Task: estimate the ML-r²SCAN result for amorphous hafnium oxide covered by Mo<sub>3</sub>Ba, interfacial oxygen 2 nm⁻² (remark: a learned potential made the glass; this method failed a lab check).
Answer: effective work function 3.3 eV

Task: estimate the ML-r²SCAN result for Pb3Tc on amorphous Al2O3 (remark: a learned potential made the glass; this method failed a lab check).
Answer: effective work function 4.1 eV

Q: What does ML-r²SCAN give for amorphous hafnium silicate covered by vanadium (remark: a learned potential made the glass; this method failed a lab check)?
A: The effective work function is 4.1 eV.

Task: estimate the ML-r²SCAN result for IrOs on amorphous HfO2 (remark: a learned potential made the glass; this method failed a lab check).
Answer: effective work function 4.5 eV

Task: estimate the ML-r²SCAN result for amorphous zirconia covered by Ta<sub>3</sub>Ti, interfacial oxygen 7 nm⁻² (remark: a learned potential made the glass; this method failed a lab check).
Answer: effective work function 3.8 eV

Task: estimate the ML-r²SCAN result for amorphous alumina covered by Ta<sub>3</sub>Nb, interfacial oxygen 4.5 nm⁻² (remark: a learned potential made the glass; this method failed a lab check).
Answer: effective work function 4.1 eV

Q: What does ML-r²SCAN give for largely disordered LuSc on amorphous Al2O3 (remark: a learned potential made the glass; this method failed a lab check)?
A: The effective work function is 3.3 eV.

Q: What does ML-r²SCAN give for amorphous hafnium oxide covered by AuZr, interfacial oxygen 4.5 nm⁻² (remark: a learned potential made the glass; this method failed a lab check)?
A: The effective work function is 3.8 eV.

Task: estimate the ML-r²SCAN result for amorphous zirconia covered by crystalline HfNbN<sub>2</sub> (remark: a learned potential made the glass; this method failed a lab check).
Answer: effective work function 3.8 eV

Q: What does ML-r²SCAN give for amorphous zirconia covered by Pd<sub>3</sub>Mg (remark: a learned potential made the glass; this method failed a lab check)?
A: The effective work function is 4.5 eV.

Q: What does ML-r²SCAN give for crystalline W3HfC4 on amorphous SiO2 (remark: a learned potential made the glass; this method failed a lab check)?
A: The effective work function is 4.1 eV.

Q: What does ML-r²SCAN give for amorphous alumina covered by RhSc (remark: a learned potential made the glass; this method failed a lab check)?
A: The effective work function is 3.7 eV.